Estimates for ideal, clean interfaces

formula & theory & remark & result \\
\hline
SrS (100)/RuGe (100) interface & estimated r2SCAN+rVV10 & - & interface separation energy 0.99 J m-2 \\
Ni₃C (11-23)/SnSe₂ (0001) interface & estimated r2SCAN+rVV10 & this method failed a lab check: work of separation & interface separation energy 1.87 J m-2 \\
YZn (110)/CaAg (111) interface & estimated r2SCAN+rVV10 & - & interface separation energy 1.64 J m-2 \\
MnSe (100)/CaZnF₄ (001) interface & estimated r2SCAN+rVV10 & - & interface separation energy 1.09 J m-2 \\
Ta₂C (01-11)/GeS (100) interface & estimated r2SCAN+rVV10 & this method failed a lab check: work of separation & interface separation energy 1.63 J m-2 \\
Fe (110)/NiSb₂ (110) interface & estimated r2SCAN+rVV10 & - & interface separation energy 3.25 J m-2 \\
BaSnF₆ (11-20)/CsGeI₃ (11-20) interface & estimated r2SCAN+rVV10 & - & interface separation energy 0.19 J m-2 \\
Nb₃Si₂ (111)/CuSe₂ (010) interface & estimated r2SCAN+rVV10 & - & interface separation energy 3.19 J m-2 \\
I41/amd Sn(110) on Pnma Ni2Si(100) & estimated r2SCAN+rVV10 & - & interface separation energy 2.73 J m-2 \\
V (110)/MnP-type NiSi (011) & estimated r2SCAN+rVV10 & this method has passed no lab check, and failed one on pairs that react & work of interfacial separation per unit area 4.41 J m-2 \\
YB₄ (110)/Ca (111) interface & estimated r2SCAN+rVV10 & - & interface separation energy 3.31 J m-2 \\
Nb₂GaC (0001)/YbIn (100) interface & estimated r2SCAN+rVV10 & - & interface separation energy 3.36 J m-2 \\
Co₃O₄ (110)/InGaP₂ (100) [zincblende (110)] interface & estimated r2SCAN+rVV10 & - & interface separation energy 1.68 J m-2 \\
Ni₂Si (100)/HfB₂ (11-20) interface & estimated r2SCAN+rVV10 & - & interface separation energy 4.55 J m-2 \\
Sr₃As₄ (110)/AgCu₂PS₄ (010) interface & estimated r2SCAN+rVV10 & - & interface separation energy 0.68 J m-2 \\
ScPt (110)/Hf₅Ge₃ (10-10) interface & estimated r2SCAN+rVV10 & - & interface separation energy 3.44 J m-2 \\
TaON (100)/Sr₃SiO (010) interface & estimated r2SCAN+rVV10 & - & interface separation energy 1.98 J m-2 \\
I41/amd MoB(001) on F-43m YNiBi(110) & estimated r2SCAN+rVV10 & this method failed a lab check: work of separation & interface separation energy 2.68 J m-2 \\
I4/mmm SrGa4(103) on Fm-3m ThGe(100) & estimated r2SCAN+rVV10 & - & interface separation energy 1.5 J m-2 \\
Mo₂C (101)/Mg₂SiO₄ (100) interface & estimated r2SCAN+rVV10 & this method failed a lab check: work of separation & interface separation energy 1.62 J m-2 \\
V(110) on Ta2O5(110) (B-type pentoxide structure) & estimated r2SCAN+rVV10 & this method failed a lab check: a work of adhesion's change between two substrates & work of interfacial separation per unit area 2.49 J m-2 \\
P-421m BaSe3(001) on I41/a SrWO4(001) & estimated r2SCAN+rVV10 & - & interface separation energy 0.48 J m-2 \\
I4/mmm Gd2BiO2(101) on Fm-3m Fe3Si(111) & estimated r2SCAN+rVV10 & - & interface separation energy 2.49 J m-2 \\
Fm-3m TiN(100) on P-3m1 Co2AlSi2(11-20) & estimated r2SCAN+rVV10 & - & interface separation energy 1.77 J m-2 \\